# Machine-learning estimates

With ML-r2SCAN meta-GGA, we obtain for ScCrP2 [#26] a modulus of rigidity of 76 GPa.